Rough figures, taken from calculations and perturbed at random

[approximate HSE06] wurtzite AlN (P63mc), Ti_{Al}–Ge_{Al} pair: (2+/+) defect level above the top of the valence band = 2.72 eV
[approximate HSE06] HfO2 (Pca21), Zr_{Hf}–Ta_{Hf} pair (remark: some electrons of Ta_Hf–Zr_Hf(-4) may be the host's own): (3-/4-) defect level above the top of the valence band = 5.75 eV
[approximate HSE06] alpha-quartz SiO2, P_{Si}–Ga_{Si} pair (remark: the host may rearrange around Ga_Si–P_Si(-2)): (0/2-) defect level above the top of the valence band = 7.04 eV
[approximate HSE06] diamond cubic Si (Fd-3m), Sn on Si's site next to interstitial N: (+/0) defect level above the top of the valence band = 0.81 eV